Surrogate-model predictions for real and hypothetical materials (not first-principles results):

We ran ML-r2SCAN on Sc3Co3Al2Te (R-3m) and found that its plasma frequency is 2.09 eV.

When Ba8GaGe5P3Pt15 (P1) is calculated with ML-r2SCAN, the plasma frequency is 2.14 eV.

We ran ML-r2SCAN on NiPb2 (I4/mcm) and found that its plasma frequency is 4.94 eV.

When RhCuZnGa (Pmmm) is calculated with ML-r2SCAN, the plasma frequency is 6.41 eV.